Surrogate-model predictions

crystal; functional; work of separation [J/m²]
I-42m silver zinc tin sulfide (110) deposited on P4mm barium titanate (100); ML-predicted r2SCAN+rVV10; 0.5